In what follows, the ML-estimated Debye temperature θ_D of TbDyHoErLuNi₅ is taken as 245 K.
In what follows, the ML-estimated energy gap of BaMnNd₂O₅ is taken as 2.69 eV.
In what follows, the ML-estimated Knoop hardness of ScSiRh₃ is taken as 637 HV.
In what follows, the ML-estimated mean atomic volume of Zn(FeC)₂ is taken as 9.98 Å³.